These calculated values have been blurred a little, so none is exact

compound, symmetry, system, theory, remark, result
rutile SnO2, P42/mnm, tin vacancy beside niobium in place of one tin atom, approximate HSE06, Nb_Sn–v_Sn(+1) can rearrange into a lower defect; the host may rearrange around Nb_Sn–v_Sn(+1); Nb_Sn–v_Sn can rearrange into a lower defect; v_Sn(0) can rearrange into a lower defect; the host may rearrange around v_Sn(0); v_Sn can rearrange into a lower defect, binding energy when E_F lies at the valence band's top 1.59 eV
wurtzite GaN, -, Ca on Ga's site next to Li on Ga's site, approximate HSE06, the host may rearrange around Ca_Ga–Li_Ga(+1), fixed-charge binding energy for Ca_Ga(0) + Li_Ga(+1) → Ca_Ga–Li_Ga(+1) 1.82 eV
zinc-blende GaP, -, S atom occupying a P site beside a S atom occupying a P site, approximate HSE06, the host may rearrange around S_P–S_P(0), binding energy (positive if they attract) (between neutral defects) 0.74 eV
hexagonal La2O3, -, La monovacancy next to the Hf-on-La substitution, approximate HSE06, a level of Hf_La(0) may be missing; the host may rearrange around v_La(0), binding energy in the neutral charge state 4.81 eV
monoclinic HfO2, -, V_O defect and Sr on the Hf sublattice side by side, approximate HSE06, -, pair binding energy at total charge -2 0.58 eV
α-quartz SiO2, P3221, B_Si-Zr_Si complex, approximate HSE06, -, binding energy of the complex formed via B_Si(0) + Zr_Si(0) → B_Si–Zr_Si(0) 0.27 eV
2H-MoS2, P63/mmc, complex of a C_S substitution and a F_S substitution, approximate HSE06, -, binding energy for C_S(0) + F_S(0) → C_S–F_S(0) 1.24 eV
"Hf0.5Zr0.5O2 in hafnia's polar orthorhombic form, with Hf and Zr in alternate (001) planes", -, one N atom in place of a host O atom as a nearest neighbour of Al at a site normally held by Hf, approximate HSE06, -, binding energy of the pair in charge state -2 0.07 eV
cubic Y2O3, Ia-3, Al_Y-Ca_Y pair, approximate HSE06, -, binding energy when E_F lies at mid-gap 0.12 eV
monoclinic ZrO2, -, F on O's site next to Ga on Zr's site, approximate HSE06, -, binding energy of the 0 complex 0.53 eV
wurtzite BeO, -, beryllium vacancy paired with a V_Be vacancy, approximate HSE06, v_Be–v_Be can rearrange into a lower defect, binding energy (positive if they attract) (between neutral defects) 0.44 eV
zinc-blende AlAs, -, Be_Al-Te_As complex, approximate HSE06, -, binding energy of the 0 complex 0.24 eV